{"formula": "C11H13N2O5PZn", "sg": "P2_1, monoclinic", "xc": "ML-r²SCAN+rVV10", "CBM effective mass [mₑ]": 7.1}
{"formula": "BeHg2Te3", "sg": "Imm2, orthorhombic", "xc": "ML-r2SCAN", "CBM effective mass [mₑ]": 0.075}
{"formula": "Zr3BiCa23RbO32", "sg": "Amm2, orthorhombic", "xc": "ML-r2SCAN", "CBM effective mass [mₑ]": 0.84}
{"formula": "SnAlYO5", "sg": "Pbam, orthorhombic", "xc": "ML-r2SCAN", "CBM effective mass [mₑ]": 0.42}
{"formula": "Nb2NO3F7", "sg": "P42cm", "xc": "ML-r²SCAN+rVV10", "CBM effective mass [mₑ]": 11.6}
{"formula": "CuSb2F12", "sg": "P-1", "xc": "ML-r²SCAN+rVV10", "CBM effective mass [mₑ]": 21.4}
{"formula": "RbAsH2", "sg": "Pmmn", "xc": "ML-r2SCAN", "CBM effective mass [mₑ]": 0.41}
{"formula": "Zn4Ba5BO14", "sg": "P2_1, monoclinic", "xc": "ML-r²SCAN+U", "CBM effective mass [mₑ]": 8.7}
{"formula": "Se18H14O3", "sg": "P-1, triclinic", "xc": "ML-r²SCAN+rVV10", "CBM effective mass [mₑ]": 1.83}
{"formula": "Cs9Rb6P55", "sg": "Pbcn", "xc": "ML-r2SCAN", "CBM effective mass [mₑ]": 2.32}
{"formula": "GeSi15F64", "sg": "P-43m, cubic", "xc": "ML-r2SCAN", "CBM effective mass [mₑ]": 1.05}
{"formula": "UPbNa2S4", "sg": "P2/m, monoclinic", "xc": "ML-r2SCAN", "CBM effective mass [mₑ]": 6.7}
{"formula": "Ac3BSe6", "sg": "Cmc21", "xc": "ML-r²SCAN+rVV10", "CBM effective mass [mₑ]": 0.96}
{"formula": "PdMn3F8", "sg": "Cmmm, orthorhombic", "xc": "ML-r²SCAN+U", "CBM effective mass [mₑ]": 5.3}
{"formula": "Cs3BiF6", "sg": "P42/m", "xc": "ML-r²SCAN+rVV10", "CBM effective mass [mₑ]": 2.00}
{"formula": "Si16H8O2", "sg": "P-1, triclinic", "xc": "ML-r²SCAN+rVV10", "CBM effective mass [mₑ]": 0.61}
{"formula": "Mg2Ge2AsP3", "sg": "C2, monoclinic", "xc": "ML-r²SCAN+rVV10", "CBM effective mass [mₑ]": 0.39}
{"formula": "Al2FeWSi2", "sg": "F222, orthorhombic", "xc": "ML-r2SCAN", "CBM effective mass [mₑ]": 0.88}
{"formula": "KRb2LiPb2O6", "sg": "C2/c", "xc": "ML-r2SCAN", "CBM effective mass [mₑ]": 0.46}
{"formula": "K2SBr4", "sg": "I4/mmm, tetragonal", "xc": "ML-r²SCAN+rVV10", "CBM effective mass [mₑ]": 0.65}
{"formula": "C4H5F2NO2", "sg": "P2_1/c, monoclinic", "xc": "ML-r²SCAN+rVV10", "CBM effective mass [mₑ]": 5.5}
{"formula": "BiK", "sg": "I4_1/acd, tetragonal", "xc": "ML-r2SCAN", "CBM effective mass [mₑ]": 0.32}
{"formula": "Ti2ZrCa3O9", "sg": "C2/m, monoclinic", "xc": "ML-r2SCAN", "CBM effective mass [mₑ]": 0.83}
{"formula": "CoZr4Se8O20", "sg": "P1, triclinic", "xc": "ML-r2SCAN", "CBM effective mass [mₑ]": 11.6}
{"formula": "W2CoBaO8", "sg": "P1, triclinic", "xc": "ML-r²SCAN+U", "CBM effective mass [mₑ]": 7.0}
{"formula": "TaAs4Se4Cl5", "sg": "R3, rhombohedral", "xc": "ML-r²SCAN+rVV10", "CBM effective mass [mₑ]": 1.94}
{"formula": "AgBi2F12", "sg": "P-1, triclinic", "xc": "ML-r²SCAN+rVV10", "CBM effective mass [mₑ]": 17.2}
{"formula": "C6H4BaN2O5", "sg": "P-1, triclinic", "xc": "ML-r²SCAN+rVV10", "CBM effective mass [mₑ]": 7.6}
{"formula": "RbHg2Sb3Mo5Br2O20", "sg": "Amm2, orthorhombic", "xc": "ML-r2SCAN", "CBM effective mass [mₑ]": 2.44}
{"formula": "La2AuGaSe5", "sg": "Cmc21", "xc": "ML-r²SCAN+rVV10", "CBM effective mass [mₑ]": 0.31}
{"formula": "C7H7P", "sg": "P2_1, monoclinic", "xc": "ML-r²SCAN+rVV10", "CBM effective mass [mₑ]": 3.3}
{"formula": "NaAlSi2Ge4", "sg": "I4/m", "xc": "ML-HSE06 with spin-orbit coupling where it matters, over all directions", "CBM effective mass [mₑ]": 0.31}